Estimates for ideal, clean interfaces

* chromium monoboride (111)/Hf$_{3}$Te$_{2}$(001) stack: ML-r2SCAN+rVV10 work of separation 0.56 J/m²
* P21/c Pd7Se2(001) on Aem2 Ta3S2(010): ML-r2SCAN+rVV10 work of separation 1.15 J/m²
* sodium bismuthate (0001)/calcium carbonate (10$\bar{1}$4) stack: ML-r2SCAN+rVV10 work of separation 0.55 J/m²
* lithium fluoride (100)/magnesium germanium arsenide (110) stack: ML-r2SCAN+rVV10 work of separation 0.27 J/m²
* Cmcm CaSO4(001) on R-3 CrI3(0001): ML-r2SCAN+rVV10 work of separation 0.21 J/m²
* ytterbium disilicide (10$\bar{1}$1)/Mo$_{2}$GaC(0001) stack: ML-r2SCAN+rVV10 work of separation 3.86 J/m²
* diplatinum silicide (112)/Ta$_{2}$AlC(0001) stack: ML-r2SCAN+rVV10 work of separation 4.72 J/m²
* tungsten disilicide (001)/ruthenium(10$\bar{1}$1) stack: ML-r2SCAN+rVV10 work of separation 5.05 J/m²
* P-6m2 WC(10-11) on Fm-3m Na2Te(110): ML-r2SCAN+rVV10 (remark: this method failed a lab check: work of separation) work of separation 1.09 J/m²
* Pm-3m RuAl(110) on F-43m ZnSe(110): ML-r2SCAN+rVV10 (remark: this method failed a lab check: work of separation) work of separation 1.53 J/m²
* hexagonal niobium nitride (10$\bar{1}$1)/silver subfluoride (01$\bar{1}$1) stack: ML-r2SCAN+rVV10 work of separation 2.95 J/m²
* Zr$_{5}$Ge$_{3}$(10$\bar{1}$0)/dimolybdenum nitride (100) stack: ML-r2SCAN+rVV10 work of separation 3.68 J/m²
* Pm-3n Nb3Pt(100) on Pmn21 WTe2(001): ML-r2SCAN+rVV10 work of separation 1.59 J/m²
* discandium carbide (01$\bar{1}$1)/FeAl$_{6}$(100) stack: ML-r2SCAN+rVV10 work of separation 2.41 J/m²
* fcc cobalt(100)/magnesium aluminate (100) stack: ML-r2SCAN+rVV10 (remark: this method failed a lab check: work of separation) work of separation 1.7 J/m²
* tetracalcium trialuminate (100)/zinc diselenide (100) stack: ML-r2SCAN+rVV10 work of separation 0.71 J/m²
* Pm-3m SrMg(111) on P63/mmc Hf(10-11): ML-r2SCAN+rVV10 work of separation 2.12 J/m²
* zinc selenide (110)/Ge$_{2}$ON$_{2}$(100) stack: ML-r2SCAN+rVV10 work of separation 1.74 J/m²
* VFeSb(110)/SiGe(110) stack: ML-r2SCAN+rVV10 work of separation 3.37 J/m²
* NbIr$_{3}$(100)/antimony selenide (100) stack: ML-r2SCAN+rVV10 (remark: this method failed a lab check: work of separation) work of separation 2.86 J/m²
* zirconium digermanide (010)/LaMg$_{2}$(100) stack: ML-r2SCAN+rVV10 work of separation 2.69 J/m²
* P21/c Ca3WO6(001) on Fm-3m Li2S(110): ML-r2SCAN+rVV10 work of separation 1.16 J/m²
* strontium(111) on magnesium diboride (10$\bar{1}$1) (aluminium diboride structure): ML-r2SCAN+rVV10 (remark: this method has passed no lab check, and failed one on pairs that react) work of separation 1.54 J/m²
* scandium monosilicide (111)/TaNi$_{2}$(001) stack: ML-r2SCAN+rVV10 work of separation 3.76 J/m²